Surrogate-model predictions

{"compound": "tetragonal XeIF₇(001) with a cubic HfN(100) overlayer", "method": "estimated r2SCAN+rVV10", "remark": "this method failed a lab check: work of separation", "interfacial work of separation [J/m^2]": 4.2}
{"compound": "Re(0001)/SiO₂(111) (α-cristobalite type)", "method": "estimated r2SCAN+rVV10", "remark": "this method failed a lab check: a work of adhesion's change between two substrates", "interfacial work of separation [J/m^2]": 1}
{"compound": "hexagonal K₃P(0001) with a cubic Ir(100) overlayer", "method": "estimated r2SCAN+rVV10", "remark": "this method failed a lab check: work of separation", "interfacial work of separation [J/m^2]": 1}
{"compound": "tetragonal CuGaS₂(101) with a rhombohedral NaN₃(11-20) overlayer", "method": "estimated r2SCAN+rVV10", "interfacial work of separation [J/m^2]": 0.9}
{"compound": "P63/mmc Zr(10-11) on P63mc KSnAs(10-10)", "method": "estimated r2SCAN+rVV10", "remark": "this method failed a lab check: work of separation", "interfacial work of separation [J/m^2]": 2.1}
{"compound": "orthorhombic RbO(011) with an orthorhombic LaLuO₃(111) overlayer", "method": "estimated r2SCAN+rVV10", "interfacial work of separation [J/m^2]": 0.7}
{"compound": "Im-3m Li(100) on Pm-3m ZrRh3(100)", "method": "estimated r2SCAN+rVV10", "interfacial work of separation [J/m^2]": 2.9}
{"compound": "cubic TiNiSn(110) with an orthorhombic Ag₂BaSnSe₄(001) overlayer", "method": "estimated r2SCAN+rVV10", "interfacial work of separation [J/m^2]": 1.8}
{"compound": "rhombohedral BiI₃(01-12) with an orthorhombic DyCl₃(010) overlayer", "method": "estimated r2SCAN+rVV10", "interfacial work of separation [J/m^2]": 0.2}
{"compound": "cubic Pt(110) with an orthorhombic BaPd(010) overlayer", "method": "estimated r2SCAN+rVV10", "interfacial work of separation [J/m^2]": 2.5}
{"compound": "orthorhombic Cu₂ZnSiS₄(010) with a cubic Nb₃Ge(111) overlayer", "method": "estimated r2SCAN+rVV10", "remark": "this method failed a lab check: work of separation", "interfacial work of separation [J/m^2]": 2}
{"compound": "hexagonal Zr₅Si₃(10-10) with a hexagonal Ta₂GaC(0001) overlayer", "method": "estimated r2SCAN+rVV10", "interfacial work of separation [J/m^2]": 4.7}
{"compound": "tetragonal MoSi₂(110) with a hexagonal Sc₅Ge₃(0001) overlayer", "method": "estimated r2SCAN+rVV10", "interfacial work of separation [J/m^2]": 2.8}
{"compound": "AgMg(110)/ζ-Fe2N-type V₂C(111)", "method": "estimated r2SCAN+rVV10", "remark": "this method has passed no lab check, and failed one on pairs that react", "interfacial work of separation [J/m^2]": 2.3}
{"compound": "hexagonal LaZn₅(0001) with a rhombohedral PdCoO₂(01-12) overlayer", "method": "estimated r2SCAN+rVV10", "interfacial work of separation [J/m^2]": 2.5}
{"compound": "trigonal MgCl₂(0001) with a cubic Nb(110) overlayer", "method": "estimated r2SCAN+rVV10", "remark": "this method failed a lab check: work of separation", "interfacial work of separation [J/m^2]": 0.2}